Calculated results with some random noise added

When Li hopping between interstitial positions in fluorite-type CaF2 (space group Fm-3m) (1+ charge state) is calculated with approximate HSE06, the 3D migration energy barrier E_m is 0.93 eV.
When vanadium migration by the interstitial mechanism in TiO2 (space group I41/amd) (anatase, charge +5) is calculated with approximate r2SCAN, the 3D migration energy barrier E_m is 0.93 eV.